Calculated results with some random noise added

Formula; Symmetry; System; Theory; Remark; Result
sphalerite-type cadmium telluride; -; (Ga_{Cd} + Cl_{Te}) complex; approximate HSE06 hybrid DFT; -; binding energy (positive means attraction) for Cl_{Te}^{1+} + Ga_{Cd}^{1+} + 2 e⁻ ⇌ (Cl_{Te}–Ga_{Cd})^{0} 0.79 eV
zinc blende gallium arsenide; -; (V_{As} + O_{As}) complex; approximate HSE06 hybrid DFT; "O_As–v_As(-2) can rearrange into a lower defect; the host may rearrange around O_As–v_As(-2); O_As–v_As can rearrange into a lower defect; the host may rearrange around O_As(-1); v_As can rearrange into a lower defect"; binding energy (positive means attraction) for O_{As}^{1-} + V_{As}^{1-} ⇌ (O_{As}–V_{As})^{2-} 0.23 eV
silicon-I; -; (Li_{i} + Au_{Si}) complex; approximate HSE06 hybrid DFT; -; binding energy (positive means attraction) for neutral defects 1.71 eV
α-alumina; -; (Ca_{Al} + C_{O}) complex; approximate HSE06 hybrid DFT; "C_O–Ca_Al(+5) may not be converged; C_O(+6) may not be converged"; binding energy (positive means attraction) for C_{O}^{6+} + Ca_{Al}^{1-} ⇌ (C_{O}–Ca_{Al})^{5+} 5.22 eV
wurtzite zinc oxide; P63mc; (N_{O} + Al_{Zn}) complex; approximate HSE06 hybrid DFT; -; binding energy (positive means attraction) for neutral defects 1.65 eV
molybdenite (molybdenum disulfide); P63/mmc; (H_{i} + Re_{Mo}) complex; approximate HSE06 hybrid DFT; the donor level of Re_Mo is probably too deep; binding energy (positive means attraction) for Re_{Mo}^{0} + H_{i}^{0} ⇌ (Re_{Mo}–H_{i})^{0} 0.73 eV
C; Fd-3m; B on C's site next to a vacancy of C; approximate HSE06 hybrid DFT; -; binding energy (positive means attraction) for B_{C}^{1-} + V_{C}^{0} ⇌ (B_{C}–V_{C})^{1-} 1.44 eV
A-type lanthanum oxide; -; (H_{i} + Hf_{La}) complex; approximate HSE06 hybrid DFT; -; binding energy (positive means attraction) for Fermi level at the host's own trapped hole's level 0.4 eV
C-type scandium oxide; -; (V_{O} + F_{O}) complex; approximate HSE06 hybrid DFT; -; binding energy (positive means attraction) for F_{O}^{0} + V_{O}^{0} ⇌ (F_{O}–V_{O})^{0} 0.23 eV
wurtzite gallium nitride; P63mc; (Zn_{Ga} + Mn_{Ga}) complex; approximate HSE06 hybrid DFT; -; binding energy (positive means attraction) for Mn_{Ga}^{2+} + Zn_{Ga}^{1-} ⇌ (Mn_{Ga}–Zn_{Ga})^{1+} 1.05 eV
tetragonal strontium titanate; I4/mcm; (H_{i} + La_{Sr}) complex; approximate HSE06 hybrid DFT; "sensitive to the host's soft mode; the perfect host can distort, which the reference lacks"; binding energy (positive means attraction) for EF at the CBM -0.19 eV
4H-silicon carbide; -; (V_{Si} + F_{C}) complex; approximate HSE06 hybrid DFT; v_Si can rearrange into a lower defect; binding energy (positive means attraction) for F_{C}^{2+} + V_{Si}^{0} ⇌ (F_{C}–V_{Si})^{2+} 4.7 eV